Calculated results with some random noise added

| Compound | Space group | Case | Method | Remark | Result |
|---|---|---|---|---|---|
| low quartz (SiO2) | - | H_i–S_O center | approximate DFT-HSE06 | the host may rearrange around S_O–H_i(+2) | transition level below conduction band (+2/+1) 7.55 eV |
| InP | - | V_In–O_P center | approximate DFT-HSE06 | O_P–v_In(+2) can rearrange into a lower defect; O_P–v_In can rearrange into a lower defect; the host may rearrange around O_P–v_In(+2) | transition level below conduction band (+2/0) 1.28 eV |
| wurtzite BeO | #186 | H_i–B_Be center | approximate DFT-HSE06 | - | transition level below conduction band (0/-2) 2.26 eV |
| MgO | - | V_O–Al_Mg center | approximate DFT-HSE06 | - | transition level below conduction band (+2/+1) 3.77 eV |
| InGaZnO4 | P2/m | interstitial O next to interstitial O, an ordered alloy | approximate DFT-HSE06 | - | transition level below conduction band (+2/0) 2.71 eV |
| β-Si3N4 | P63/m | Ti on Si's site next to interstitial H | approximate DFT-HSE06 | - | transition level below conduction band (+1/0) 3.25 eV |
| ZnTe | - | H_i–Cl_Te center | approximate DFT-HSE06 | - | transition level below conduction band (+2/0) 2.12 eV |
| monoclinic HfZrO4 | #7 | H_i–W_Hf center, an ordered alloy | approximate DFT-HSE06 | some electrons of W_Hf–H_i(-3) may be the host's own; some electrons of W_Hf–H_i(-5) may be the host's own; W_Hf–H_i(-5) may not be converged; the host may rearrange around W_Hf–H_i(-5) | transition level below conduction band (-3/-5) 0.58 eV |
| 2H-WSe2 | - | P_Se–P_Se center | approximate DFT-HSE06 | P_Se–P_Se(-1) has its parts in two layers; P_Se–P_Se(-2) has its parts in two layers | transition level below conduction band (-1/-2) 0.57 eV |
| zinc-blende ZnSe | F-43m | N on Se's site next to N on Se's site | approximate DFT-HSE06 | the host may rearrange around N_Se–N_Se(+2) | transition level below conduction band (+2/-2) 1.46 eV |